These calculated values have been blurred a little, so none is exact.

In the approximate r2SCAN meta-GGA description of Be interstitial migration in ordered ferroelectric Hf₀.₅Zr₀.₅O₂ (Pc, q=+2), the (0 1 0) in-plane migration barrier (upper bound) is 0.92 eV.
Property: energy to move the impurity from the Si₀.₂₅Ge₀.₇₅ interior to the germanium interior; system: Ga_Ge or Ga_Si at the Ge/Si₀.₂₅Ge₀.₇₅(001) heterointerface (1.59×10¹⁴ cm⁻²) (remark: the alloy is an ordered stand-in); approximate HSE06 hybrid DFT value: about -0.13 eV.
Density functional theory with approximate HSE06 hybrid DFT puts the E(dopant in In₀.₅Ga₀.₅As) − E(dopant in InP) for N_As or N_P at the In₀.₅Ga₀.₅As/InP(001) interface (1.43×10¹⁴ cm⁻²) at about -0.1 eV.
The pairing energy (neutral defects, energy cost of separating the pair) for substitutional In on the Ga site adjacent to substitutional C on the Ga site (In_Ga–C_Ga) in α-GaN, according to approximate HSE06 hybrid DFT, is about 0.3 eV.
At the approximate r2SCAN meta-GGA level, the lowest energy found at a separation of 4.7 Å relative to the nearest-neighbor pair (charge state +2) for substitutional Te on the As site adjacent to substitutional Si on the Ga site (Te_As–Si_Ga) in ZB GaAs is about -0.60 eV.
Within approximate HSE06 hybrid DFT, the pairing energy (neutral defects, energy cost of separating the pair) for a native Si interstitial adjacent to Ga at a substitutional site (Siᵢ–Ga_Si) in c-Si (remark: Ga_Si–Si_i(+1) has rearranged away from the named sites) comes to 2.07 eV.
Checked the approximate HSE06 hybrid DFT migration energy (Em) for three-dimensional transport for K interstitial migration in bixbyite Y₂O₃ (Ia3̄, q=+1) and got 1.99 eV.
Approximate r2SCAN (Ansatz, unrelaxed) puts the ΔE_seg (bulk reference) for silicon contacted by amorphous Ti₀.₅₀Si₀.₅₀ (sample 23) with B in place of Si at site 1 of plane 3 (4 neighboring Si atoms) at about -0.59 eV.
In approximate r2SCAN meta-GGA, the charge-state transition level (0/-1) referenced to the VBM associated with La on Hf's site in HfO2 (Pca21) is about 0.25 eV.
